Surrogate-model predictions

{"formula": "monoclinic HfO2", "case": "nearest-neighbour pair of substitutional Ba on the Hf site and a single P atom replacing Hf", "xc": "ML-predicted HSE06", "remark": "shallow levels aren't counted", "-1/-3 level relative to the VBM [eV]": 4.56}